Output of a DFT surrogate (not calculations)

Compound & Method & Remark & Work of separation [J/m²] \\
\hline
BiSCl homobilayer & ML-r2SCAN+rVV10 & this method failed a lab check & 0.274 \\
bilayer Hf3Se2 & ML-r2SCAN+rVV10 & this method failed a lab check & 0.502 \\
CrOCl homobilayer & ML-r2SCAN+rVV10 & this method failed a lab check & 0.238 \\
NiC$_{2}$N$_{2}$Se$_{2}$ homobilayer & ML-r2SCAN+rVV10 & this method failed a lab check & 0.231 \\